# Values estimated by a neural network (not calculations)

formula, functional, interfacial energy [J/m^2]
H-terminated diamond(100)–ScNi2Ga interface, ML-r²SCAN, 1.41
3C-SiC(100)–Ta3Sn interface, ML-r²SCAN, 1.81
PdCu3 on GaSb(001), ML-r²SCAN, 0.46
SiGe(110)–NbCrN interface, ML-r²SCAN, 0.62
TaSi2 on ZnO(10-10), ML-r²SCAN, 1.26
AlGaAs2(110)–Ag interface, ML-r²SCAN, 0.92
Ge(100)–TiSe interface, ML-r²SCAN, 0.93
VPt3 on InP(001), ML-r²SCAN, 0.32
Ge(100)–LaC2 interface, ML-r²SCAN, -0.15
N-terminated diamond(100)–LuSi interface, ML-r²SCAN, 1.78
Cr3Si on GaN(000-1), ML-r²SCAN, 2.47
BeTe(110)–LaRu2 interface, ML-r²SCAN, -1.17